ML estimates:

We ran ML-r2SCAN+rVV10 on a-Na-Si-O-N (cation ratio Na:Si = 55:45, N/(N+O) = 0.47) (remark: a learned potential made the glass) and found that its material density is 2.70 g/cm³. We ran ML-r2SCAN+rVV10 on a-ZrLaYO$_x$ (Zr:La:Y = 66:21:13) (remark: a learned potential made the glass) and found that its material density is 5.63 g/cm³. When a-Hf-Mg-O-N (cation ratio Hf:Mg = 87:13, N/(N+O) = 0.17) is calculated with ML-r2SCAN+rVV10 (remark: a learned potential made the glass), the material density is 9.17 g/cm³. When amorphous zirconium tellurium titanium silicon oxide (Te/(Zr+Te+Ti+Si) = 0.25, Ti/(Zr+Te+Ti+Si) = 0.17, Si/(Zr+Te+Ti+Si) = 0.13) is calculated with ML-r2SCAN+rVV10 (remark: a learned potential made the glass), the material density is 4.77 g/cm³.